# Neural-network predictions (not simulated directly)

compound  space group  case  method  remark  (0/1−) CTL above the VBM [eV]
Y2ZrGeTe6  C2  O on Te's site  ML-r2SCAN+rVV10 with HSE06 band edges  further charges may be stable  1.06
TlF3  R-3c  S on F's site  ML-HSE06  further charges may be stable  3.48
Sc$_{3}$YSe$_{6}$  P2$_{1}$/m, No. 11  Mg$_{Y}$  ML-r2SCAN with HSE06 band edges  further charges may be stable  0.01
IrLiNa$_{2}$H$_{6}$  P-3m1, No. 164  Ga$_{H}$  ML-HSE06  further charges may be stable  3.53
GeS  P42/mnm  S vacancy  ML-r2SCAN+rVV10 with HSE06 band edges  further charges may be stable  0.32
Ba3In2P4  C2/c  In on Ba's site  ML-DD-RSH-CAM  further charges may be stable  0.92
olivine-type Ca$_{2}$GeS$_{4}$  -  S$_{Ge}$  ML-r2SCAN with HSE06 band edges  further charges may be stable  2.23
MnCd$_{2}$S$_{3}$  Cc, No. 9  Ir$_{Cd}$  ML-r2SCAN+rVV10 with HSE06 band edges  further charges may be stable  2.00
double perovskite CaBa$_{2}$TeO$_{6}$  -  Li$_{Ca}$  ML-r2SCAN with HSE06 band edges  further charges may be stable  0.89
PbS3  P-421m  Br on S's site  ML-HSE06  further charges may be stable  0.70
RaO$_{2}$  C2/c, No. 15  H$_{i}$  ML-r2SCAN with HSE06 band edges  further charges may be stable  1.43
magnesium orthosilicate  Cmc2$_{1}$, No. 36  P$_{O}$  ML-HSE06  further charges may be stable  3.32
Sb$_{3}$P$_{20}$N  Cmm2, No. 35  v$_{P}$  ML-DD-RSH-CAM  further charges may be stable  0.78
MgGa2GeN4  I-42m  Co on Mg's site  ML-DD-RSH-CAM  further charges may be stable  4.19
Ga$_{4}$HgAs$_{4}$Se  R3m, No. 160  Mo$_{As}$  ML-DD-RSH-CAM  further charges may be stable  0.77
Ba2Si5N8  Pmn21  K on Ba's site  ML-r2SCAN with HSE06 band edges  further charges may be stable  0.88
TaI$_{2}$Cl$_{2}$  Immm, No. 71  S$_{Cl}$  ML-r2SCAN+rVV10 with HSE06 band edges  further charges may be stable  1.15
Sr$_{4}$P$_{6}$N$_{12}$S  I-43m, No. 217  F$_{S}$  ML-HSE06  further charges may be stable  3.85
Be$_{3}$ZnTe$_{4}$  P-43m, No. 215  Li$_{Zn}$  ML-r2SCAN with HSE06 band edges  further charges may be stable  0.10
ordered BeTe$_{0.5}$S$_{0.5}$  I-42d, No. 122  Li$_{Be}$  ML-HSE06  further charges may be stable  0.51
germanium disulfide  P4$_{2}$/nmc, No. 137  Cr$_{Ge}$  ML-r2SCAN+rVV10 with HSE06 band edges  further charges may be stable  1.38
zinc peroxide  Pa-3, No. 205  I$_{O}$  ML-HSE06  further charges may be stable  2.31
Al$_{4}$CdAs$_{4}$Se  R3m, No. 160  v$_{Se}$  ML-r2SCAN with HSE06 band edges  further charges may be stable  1.74
CdAg$_{2}$SiTeSe$_{3}$  Cm, No. 8  Ir$_{Cd}$  ML-r2SCAN+rVV10 with HSE06 band edges  further charges may be stable  0.74